Machine-learning estimates, not calculations

m-hafnia, Ti(Hf)-Re(Hf) by estimated HSE06 (remark: shallow levels aren't counted) -> charge-state transition level (-2/-1) referenced to the VBM 5.03 eV
4H-SiC (space group P63mc), Sc on Si's site next to Y on Si's site by surrogate HSE06 -> E_b (neutral defects, energy released on pairing) 0.22 eV